Output of a DFT surrogate for real and hypothetical materials (not simulated directly)

Calculations on MnCr₇Cu₃Rh₂₁S₃₂ (P-43m) with ML-DFT (r2SCAN) yield a predicted electronic band gap of 0.00 eV.
Calculations on KSr2GdSn12O16 (P3) with ML-DFT (r2SCAN) yield a heat of formation of -1.77 eV atom⁻¹.
With ML-r2SCAN+rVV10, we obtain for the ordered MgTe₀.₇₅S₀.₂₅(010) surface (Pmn2₁) a VBM depth below vacuum of 6.16 eV.
Calculations on Se on Ge's site in Sn9Ge2Se10S2 (Fdd2) (in the growth that favours it most) with ML-r2SCAN with HSE06 band edges (remark: further charges may be stable) yield a defect formation energy with E_F halfway between the VBM and CBM of 1.31 eV.
With ML-DFT (r2SCAN), we obtain for the Ge₂RuO₆(10-10) surface (P-31m) a vacuum work function of 5.96 eV.
With ML-DFT (r2SCAN), we obtain for Mg₂Mn₂Al₅Pt (Cm) a modulus of rigidity (G) of 50 GPa.
Calculations on Y₄MgS₅ (I4/mmm) with ML-r2SCAN+rVV10 yield a K_0 of 95 GPa.
Calculations on Se-Ge-Si-Ga glass (27 at.% Ge, 8 at.% Si and 6 at.% Ga, balance Se) with an ML model of a learned potential yield a volumetric mass density of 4.24 g/cm3.